Approximate values from a learned model for real and hypothetical materials (not simulated directly).

Compound; Symmetry; Theory; Estimated E_gap [eV]
As16P7Ir2Au7S48; P1; ML-DFT-HSE06; 1.67